Machine-learning estimates, not calculations

With ML-predicted r2SCAN+rVV10, we obtain for Pm-3m PaIr3(110) on I4/mmm TaNi2(110) a work per unit area to separate the interface into two free surfaces of 5.39 J m-2. With ML-predicted r2SCAN+rVV10, we obtain for orthorhombic In4Te3 (010)/cubic ScAuSn (110) a work per unit area to separate the interface into two free surfaces of 0.99 J m-2. Calculations on the Sc (0001)/Y2Si2O7 (110) interface with ML-predicted r2SCAN+rVV10 (remark: this method failed a lab check: a work of adhesion's change between two substrates) yield a reversible work per unit area to separate the interface into two free surfaces of 1.66 J m-2. With ML-predicted r2SCAN+rVV10, we obtain for the La (111)/LiNbO3 (11−20) interface (remark: this method failed a lab check: a work of adhesion's change between two substrates) a reversible work per unit area to separate the interface into two free surfaces of 1.9 J m-2. With ML-predicted r2SCAN+rVV10, we obtain for TaN (10-10) [P-62m]/tetragonal TaO2 (100) a work per unit area to separate the interface into two free surfaces of 4.09 J m-2. With ML-predicted r2SCAN+rVV10, we obtain for I4/mmm Pt2Si(101) on P213 RuSi(100) (remark: this method failed a lab check: work of separation) a work per unit area to separate the interface into two free surfaces of 3.34 J m-2. Calculations on Pm-3m LiTl(111) on Pm-3m FeNi3(111) with ML-predicted r2SCAN+rVV10 yield a work per unit area to separate the interface into two free surfaces of 2.24 J m-2. With ML-predicted r2SCAN+rVV10, we obtain for cubic PdCu3 (100)/C49 ZrSi2 (010) a work per unit area to separate the interface into two free surfaces of 4.36 J m-2. Calculations on P4/mmm TiAl(001) on Pnma CaZrO3(001) with ML-predicted r2SCAN+rVV10 (remark: this method failed a lab check: work of separation) yield a work per unit area to separate the interface into two free surfaces of 2.25 J m-2. Calculations on face-centered cubic Pd (100)/cubic ThN (100) with ML-predicted r2SCAN+rVV10 yield a work per unit area to separate the interface into two free surfaces of 3.77 J m-2. Calculations on tetragonal W2B (001)/hexagonal NiSb (10-11) with ML-predicted r2SCAN+rVV10 yield a work per unit area to separate the interface into two free surfaces of 4 J m-2. With ML-predicted r2SCAN+rVV10, we obtain for orthorhombic Ca3VN3 (010)/antifluorite Na2Te (111) a work per unit area to separate the interface into two free surfaces of 0.78 J m-2.